## non-crystalline Si0.88Hf0.12Ox
ML-r²SCAN+rVV10 results
remark: a learned potential made the glass
density ρ: 2.89 g/cm3

## non-crystalline indium aluminum oxynitride (Al/(In+Al) = 0.1, N/(N+O) = 0.5)
ML-r²SCAN+rVV10 results
remark: a learned potential made the glass
density ρ: 6.58 g/cm3

## a-Fe0.56Ta0.24B0.17C0.03
ML-r²SCAN results
remark: a learned potential made the glass
density ρ: 10.70 g/cm3

## non-crystalline Sn0.53Al0.43In0.04O1.77
ML-r²SCAN+rVV10 results
remark: a learned potential made the glass
density ρ: 5.46 g/cm3

## a-Fe0.45Co0.38P0.09B0.08
ML-r²SCAN results
remark: a learned potential made the glass
density ρ: 7.72 g/cm3

## non-crystalline silicon zirconium boron oxynitride (Zr/(Si+Zr+B) = 0.24, B/(Si+Zr+B) = 0.24, N/(N+O) = 0.18)
ML-r²SCAN+rVV10 results
remark: a learned potential made the glass
density ρ: 3.06 g/cm3

## amorphous Ni58Ir23Ge19 oxide
ML-r²SCAN+rVV10 results
remark: a learned potential made the glass
density ρ: 6.62 g/cm3

## non-crystalline Ti0.43Al0.4Hf0.17O1.8
ML-r²SCAN+rVV10 results
remark: a learned potential made the glass
density ρ: 4.82 g/cm3

## amorphous In65Nb26Ga9 oxide
ML-r²SCAN+rVV10 results
remark: a learned potential made the glass
density ρ: 6.17 g/cm3

## non-crystalline Sn0.57Ge0.43O2
ML-r²SCAN+rVV10 results
remark: a learned potential made the glass
density ρ: 5.55 g/cm3

## a-Ti0.63B0.19Hf0.18
ML-r²SCAN results
remark: a learned potential made the glass
density ρ: 6.71 g/cm3

## amorphous Sb38B19Te29S14
ML-r²SCAN+rVV10 results
remark: a learned potential made the glass
density ρ: 5.06 g/cm3